# Properties predicted by machine learning

Y4Pd2In5 (space group P2/m) by ML-r2SCAN meta-GGA → formation energy -0.71 eV/atom
a-Ge-S-Ga (25 at.% S and 23 at.% Ga, balance Ge) by ML-r²SCAN+rVV10 (remark: a learned potential made the glass) → density (d) 4.58 g/cm3
monoclinic Na3Sc2(PO4)3 (space group Cc) by ML-r2SCAN meta-GGA → estimated energy band gap 5.19 eV
SrHf(GaO3)2 (space group R-3), (10-14) surface by ML-RPBE → RPBE ΔE_ads(*O) 2.54 eV
ZnAl2Ge (space group P4/mmm), (110) surface by ML-r2SCAN meta-GGA → surface energy σ 0.62 J/m^2
LiCaPaF8 (space group I-4) by ML-r2SCAN meta-GGA → effective mass of electrons 48 m_0
a-Ti-W-O (cation ratio Ti:W = 79:21) by ML-r2SCAN meta-GGA (remark: a learned potential made the glass) → ε(0) 24.8
TaWC (space group Cmcm) by ML-r2SCAN meta-GGA → formation energy -0.37 eV/atom
InY3N4 (space group Pmn21) by ML-DD-RSH-CAM with spin-orbit coupling → estimated energy band gap 2.69 eV
AgV2S4 (space group C2/m) by ML-HSE06 hybrid DFT → estimated energy band gap 0.06 eV
In0.0625Ga0.9375As/In0.4375Ga0.5625As0.5625P0.4375 on GaAs(001) by ML-HSE06 + SOC (remark: this method failed a lab check) → valence-band edge of In0.0625Ga0.9375As above that of In0.4375Ga0.5625As0.5625P0.4375 0.12 eV
Sr2Y (space group I4/mmm) by ML-r²SCAN+rVV10 → shear modulus of elasticity 10.2 GPa
KCr5S4O4 (space group C2/m), (001) surface by ML-r²SCAN+U → E_vac − E_VBM 2.91 eV
iron diarsenide (001)/ceria(110) interface by ML-r²SCAN+rVV10 (remark: this method failed a lab check) → work of separation W_sep 1.67 J/m^2
R-3m PdCoO2(0001) on Pbam PbZrO3(001) by ML-r²SCAN+rVV10 with HSE06 band edges (remark: this method failed a lab check) → n-type barrier height 1.17 eV
MnOs6Ga5 (space group Cmmm) by ML-r²SCAN, quasi-harmonic to first order → r²SCAN orientation-averaged coefficient of linear thermal expansion at room temperature 7.7 ppm/K